# Estimates from a network trained on simulations for known or invented materials (not calculations)

- CdPH (Pmc2₁, #26): ML-r2SCAN meta-GGA electron band mass 0.220 m0
- NaCdMnO4 (Cmcm): ML-r²SCAN+U electron band mass 3.2 m0
- Tl₃Y₂BiS₆ (C2/m, #12): ML-r²SCAN+rVV10 electron band mass 0.34 m0
- SrBi₂InO₆ (R3, #146): ML-r2SCAN meta-GGA electron band mass 2.69 m0
- C₁₂H₁₀SnCl₂N₆S₂ (P2/c, #13): ML-r²SCAN+rVV10 electron band mass 4.1 m0
- Si₁₂H₆F₄ (P-1, #2): ML-r²SCAN+rVV10 electron band mass 0.60 m0
- CsRb₇Na₈Zr₈F₄₈ (P6₃mc, #186): ML-r2SCAN meta-GGA electron band mass 30 m0
- C13H11KFN3 (P-1): ML-r²SCAN+rVV10 electron band mass 6.4 m0
- C₉H₇Cl₂NO (P-1, #2): ML-r²SCAN+rVV10 electron band mass 5.6 m0
- Sr₅Al₆Tl₂Te₂SeO₁₈ (P6₃/m, #176): ML-HSE06 with spin-orbit coupling where it matters electron band mass 0.81 m0
- KVO2F2 (P21/m): ML-r2SCAN meta-GGA electron band mass 2.9 m0
- NaLi₂NdP₂ (P-3m1, #164): ML-r2SCAN meta-GGA electron band mass 0.48 m0